Estimated by a model fitted to DFT

Within surrogate HSE06, the 1NN complex of the Cu_i defect with a single Sc atom replacing Hf in HfO2 [Pca21] is found to have a binding energy of the pair in charge state +1 of 0.73 eV.
Within estimated HSE06 hybrid DFT, F on N's site next to interstitial vanadium (V, which isn't a vacancy) in wurtzite GaN [P63mc] is found to have a pairing energy (p-type limit, EF = Ev, energy released on pairing) of -2.38 eV.
Within estimated r2SCAN, W migration by the vacancy mechanism in SiC [P63mc] (4H, on Si's site, paired with a vacancy of Si, charge 0) is found to have an energy barrier for diffusion (excluding formation) of 5.1 eV.
Within surrogate HSE06, a Cu_Al substitution paired with a Ga_Al substitution in θ-Al2O3 [C2/m] is found to have a pair binding energy at total charge -2 of -0.01 eV.